Estimates, from a fitted model

Table. ML-estimated lattice constant c [ångströms].
DySc(CoO3)2 (P63cm): 11.26
ZrAg2 (P6/mmm): 5.23
I8Na2V3 (R3m): 15.55
Ba3Fe2MoSe9 (P63/mmc): 9.62
ErPrSb (I4/mmm): 15.07
MoS1.87Se0.13 (P63/mmc): 13.66
LuCeSb5 (P4/mmm): 12.11
ErGa7Au3 (R-3c): 16.41